Q: What does ML-DFT (r2SCAN) give for SrSnTeO₆ [P3̄1c, No. 163]?
A: The effective longitudinal optical phonon frequency is 56.4 meV.

Q: What does ML-DFT (r2SCAN) give for Mg3CaO4 [P1]?
A: The effective longitudinal optical phonon frequency is 75.4 meV.

Q: What does ML-DFT (r2SCAN) give for ordered In₀.₅Al₀.₅O [P6₃/mmc, No. 194]?
A: The effective longitudinal optical phonon frequency is 67.6 meV.

Task: estimate the ML-DFT (r2SCAN) result for La3MgInS7 [P63].
Answer: effective longitudinal optical phonon frequency 35.0 meV

Task: estimate the ML-DFT (r2SCAN) result for CuYb₂Cl₅ [C2/c, No. 15].
Answer: effective longitudinal optical phonon frequency 22.1 meV

Q: What does ML-r2SCAN+rVV10 and r2SCAN give for Ca3SnPb28Se32 [P21]?
A: The effective longitudinal optical phonon frequency is 17.9 meV.

Q: What does ML-r2SCAN+rVV10 and r2SCAN give for SrLaAsTe [R3m, No. 160]?
A: The effective longitudinal optical phonon frequency is 22.4 meV.

Q: What does ML-DFT (r2SCAN) give for LaHf₂P₉ [P1̄, No. 2]?
A: The effective longitudinal optical phonon frequency is 24.8 meV.

Task: estimate the ML-r2SCAN+rVV10 and r2SCAN result for CsTlSe2 [C2/c].
Answer: effective longitudinal optical phonon frequency 13.7 meV

Q: What does ML-DFT (r2SCAN) give for monoclinic Rb₂MoO₄?
A: The effective longitudinal optical phonon frequency is 27.4 meV.

Q: What does ML-DFT (r2SCAN) give for GaBi₃CO₈ [I4/mmm, No. 139]?
A: The effective longitudinal optical phonon frequency is 45.8 meV.

Q: What does ML-DFT (r2SCAN) give for InGa₂LuO₆ [C2, No. 5]?
A: The effective longitudinal optical phonon frequency is 66.2 meV.

Q: What does ML-DFT (r2SCAN) give for CaNbF₇ [P2₁/m, No. 11]?
A: The effective longitudinal optical phonon frequency is 50.4 meV.

Task: estimate the ML-DFT (r2SCAN) result for RbBe₂F₅ [C2, No. 5].
Answer: effective longitudinal optical phonon frequency 41.3 meV

Q: What does ML-DFT (r2SCAN) give for Zr₂O(AsO₄)₂ [Cmce, No. 64]?
A: The effective longitudinal optical phonon frequency is 72.1 meV.

Task: estimate the ML-DFT (r2SCAN) result for Ca₂Cd₂H₆IBr [P3̄m1, No. 164].
Answer: effective longitudinal optical phonon frequency 52.1 meV

Task: estimate the ML-DFT (r2SCAN) result for SnTaO₂N [I4̄, No. 82].
Answer: effective longitudinal optical phonon frequency 55.3 meV

Q: What does ML-DFT (r2SCAN) give for LaYO₃ [Pnma, No. 62]?
A: The effective longitudinal optical phonon frequency is 59.5 meV.

Q: What does ML-DFT (r2SCAN) give for BaNb₂O₃(VO₄)₂ [R3̄c, No. 167]?
A: The effective longitudinal optical phonon frequency is 69.1 meV.

Task: estimate the ML-DFT (r2SCAN) result for Fr₂BaCaTeOF₂ [P4/nmm, No. 129].
Answer: effective longitudinal optical phonon frequency 26.9 meV

Q: What does ML-DFT (r2SCAN) give for Na₆ZnCdS₅ [Pm, No. 6]?
A: The effective longitudinal optical phonon frequency is 31.2 meV.

Q: What does ML-DFT (r2SCAN) give for Cs₁₁KIn₆PdF₃₃ [Imma, No. 74]?
A: The effective longitudinal optical phonon frequency is 28.1 meV.

Task: estimate the ML-DFT (r2SCAN) result for La₂Ag₂O₂SeS [P4mm, No. 99].
Answer: effective longitudinal optical phonon frequency 35.9 meV

Q: What does ML-DFT (r2SCAN) give for NaSmS₂ [R3̄m, No. 166]?
A: The effective longitudinal optical phonon frequency is 36.8 meV.

Task: estimate the ML-DFT (r2SCAN) result for Mg₂AlSbO₆ [R3, No. 146].
Answer: effective longitudinal optical phonon frequency 87.2 meV

Task: estimate the ML-DFT (r2SCAN) result for Be₂Ge₂Sb₃P [C2, No. 5].
Answer: effective longitudinal optical phonon frequency 37.1 meV

Task: estimate the ML-DFT (r2SCAN) result for LiLa8V4Ag3S24 [P-1].
Answer: effective longitudinal optical phonon frequency 26.2 meV

Q: What does ML-DFT (r2SCAN) give for BaZnF₄ [I4₁/a, No. 88]?
A: The effective longitudinal optical phonon frequency is 32.5 meV.

Q: What does ML-r2SCAN+rVV10 and r2SCAN give for KU₂Tl₇Se₁₀ [P2₁, No. 4]?
A: The effective longitudinal optical phonon frequency is 13.1 meV.

Task: estimate the ML-DFT (r2SCAN) result for Ca(IO₃)₂·H₂O [P2₁/c, No. 14].
Answer: effective longitudinal optical phonon frequency 48.1 meV

Task: estimate the ML-DFT (r2SCAN) result for CdCaO₂ [Pmn2₁, No. 31].
Answer: effective longitudinal optical phonon frequency 61.1 meV

Q: What does ML-DFT (r2SCAN) give for NaMgAlH₆ [P2₁, No. 4]?
A: The effective longitudinal optical phonon frequency is 106.9 meV.